Wherever a method is named below, the value is a machine-learned estimate of what it would give, not a calculation or measurement. Some random noise has been added.

Within the ML-estimated r2SCAN approximation, the energy of segregation (dopant at the optimal interface site minus dopant in the semiconductor) for an extra iron atom between lattice sites at the buried interface of CaAl₂-covered Si(111) (remark: an idealized interface) takes the value -2.0 eV.
The ML-estimated r2SCAN number for the interfacial segregation energy of sulfur on the Si sublattice placed at the Mo₃Si (A15)-on-Si(111) interface (remark: an idealized interface) is -2.86 eV.
What does ML-estimated r2SCAN give for the dopant segregation energy (best interface site relative to the semiconductor interior, negative if the interface is preferred) of an interface between ErLaO₃ and Si(001) containing one manganese atom in an interstitial position (remark: an idealized interface; a learned potential made the glass)? -2.0 eV.
Modelling scandium at an interstitial site at the buried interface of Zr₂Si-covered SiGe(110) (remark: an idealized interface) with ML-estimated r2SCAN, one finds that the interface segregation energy (referenced to the dopant inside the semiconductor, negative if the best interface site attracts it) is -2.0 eV.
For the HfAl₃ (D023)/Ge(110) heterointerface hosting an extra fluorine atom between lattice sites (remark: an idealized interface), the interface segregation energy (lowest-energy interface site minus semiconductor bulk site) at the ML-estimated r2SCAN level of theory is -1.9 eV.
The ML-estimated r2SCAN data give the interface segregation energy for the tungsten interstitial at the interface between ScAl₃ and SiGe(001) (remark: an idealized interface) as -1.8 eV.
Going by ML-estimated r2SCAN, the best-site segregation energy (interface minus semiconductor interior) for the Sc₂Pt/Si(111) heterointerface hosting the platinum interstitial (remark: an idealized interface) should be -1.2 eV.
For the bulk-to-interface transfer energy (dopant energy at the best interface site minus that in the semiconductor) for selenium on a host lattice site at the buried interface of ScIn₃ (relaxed from COD 1539387)-covered Si(001) (remark: an idealized interface), the ML-estimated r2SCAN value is -2.8 eV.
In the ML-estimated r2SCAN description of interstitial chromium located at the Si(111)/Ga (α-gallium) boundary (remark: an idealized interface), the minimum segregation energy (interface minus semiconductor interior, at the most favourable site) is -1.48 eV.
Method: ML-estimated r2SCAN; property: solute segregation energy (energy with the dopant at its preferred interface site less that with it in the semiconductor); structure: an interface between Al₀.₈Y₀.₂O₁.₅ and Ge(001) containing an extra copper atom between lattice sites (remark: an idealized interface; a learned potential made the glass); value: about -1.1 eV.
In the ML-estimated r2SCAN description of one beryllium atom in place of a host Ge atom at the plane of contact between TiGe₂ and Ge(111) (remark: an idealized interface), the dopant segregation energy (positive if the dopant prefers the semiconductor interior to every interface site) is -0.52 eV.
